Machine-learning estimates, not calculations

SrS(100) [Fm-3m] on a NaTmS2(10-14) [R-3m] substrate by ML-predicted r²SCAN+rVV10 -> work of separation 0.5 J/m²
Zr5Si3(0001) [P6_3/mcm] on a TaN(11-20) [P-6m2] substrate by ML-predicted r²SCAN+rVV10 -> work of separation 3.98 J/m²
Ti2InN(0001) [P6_3/mmc] on an YRh2(111) [Fd-3m] substrate by ML-predicted r²SCAN+rVV10 -> work of separation 3.75 J/m²
IrO2(110) [P4_2/mnm] on a Ba2PbO4(001) [I4/mmm] substrate by ML-predicted r²SCAN+rVV10 (remark: this method failed a lab check: work of separation) -> work of separation 0.98 J/m²
HfO2(001) [Pbca] on a RbI(100) [Fm-3m] substrate by ML-predicted r²SCAN+rVV10 -> work of separation 0.48 J/m²
Ag(001) on top of PtCoO2(11−20) by ML-predicted r²SCAN+rVV10 (remark: this method has passed no lab check, and failed one on pairs that react) -> work of separation 1.79 J/m²
ZrSi2(021) [Cmcm] on a NbAu2(10-10) [P6/mmm] substrate by ML-predicted r²SCAN+rVV10 -> work of separation 3.62 J/m²
TaB(111) [Cmcm] on a K2PtS2(011) [Immm] substrate by ML-predicted r²SCAN+rVV10 (remark: this method failed a lab check: work of separation) -> work of separation 0.94 J/m²
LaZn(110) [Pm-3m] on a Tb(0001) [P6_3/mmc] substrate by ML-predicted r²SCAN+rVV10 -> work of separation 2.03 J/m²
HfO2(110) [Pca2_1] on an InBO3(10-14) [R-3c] substrate by ML-predicted r²SCAN+rVV10 -> work of separation 2.37 J/m²
Fe(111) [Im-3m] on a CaSb2O6(10-11) [P-31m] substrate by ML-predicted r²SCAN+rVV10 (remark: this method failed a lab check: work of separation) -> work of separation 2.02 J/m²
MoS2(0001) [P6_3/mmc] on a Rb2Se(111) [Fm-3m] substrate by ML-predicted r²SCAN+rVV10 -> work of separation 0.26 J/m²
ScAl3(110) [Pm-3m] on a KTbS2(10-14) [R-3m] substrate by ML-predicted r²SCAN+rVV10 (remark: this method failed a lab check: work of separation) -> work of separation 1.18 J/m²
I4/mmm ZrAl3(001) on F-43m GaP(110) by ML-predicted r²SCAN+rVV10 (remark: this method failed a lab check: work of separation) -> work of separation 1.55 J/m²
Nb6C5(110) [C2/m] on a Ni2In3(10-10) [P-3m1] substrate by ML-predicted r²SCAN+rVV10 -> work of separation 3.29 J/m²
Gd2BiO2(103) [I4/mmm] on a RbDyO2(10-14) [R-3m] substrate by ML-predicted r²SCAN+rVV10 (remark: this method failed a lab check: work of separation) -> work of separation 0.89 J/m²
Co2MnSi(211) [Fm-3m] on a TiGe2(111) [Fddd] substrate by ML-predicted r²SCAN+rVV10 -> work of separation 3.13 J/m²
Ta2C(0001) [P-3m1] on a SrO(100) [Fm-3m] substrate by ML-predicted r²SCAN+rVV10 (remark: this method failed a lab check: work of separation) -> work of separation 1.04 J/m²
ScPtSb(110) [F-43m] on a LaCuOSe(100) [P4/nmm] substrate by ML-predicted r²SCAN+rVV10 -> work of separation 1.15 J/m²
TmIn3(110) [Pm-3m] on a Re(10-10) [P6_3/mmc] substrate by ML-predicted r²SCAN+rVV10 -> work of separation 3.25 J/m²
CuZn(110) on top of B-terminated Mo2B(001) by ML-predicted r²SCAN+rVV10 (remark: this method has passed no lab check, and failed one on pairs that react) -> work of separation 3.16 J/m²
WC(10-10) [P-6m2] on a ScPdSb(100) [F-43m] substrate by ML-predicted r²SCAN+rVV10 (remark: this method failed a lab check: work of separation) -> work of separation 2.53 J/m²
Fm-3m ErAs(100) on Fm-3m HfN(100) by ML-predicted r²SCAN+rVV10 -> work of separation 1.52 J/m²
Fe4N(110) [Pm-3m] on a RuO2(100) [P4_2/mnm] substrate by ML-predicted r²SCAN+rVV10 -> work of separation 3.9 J/m²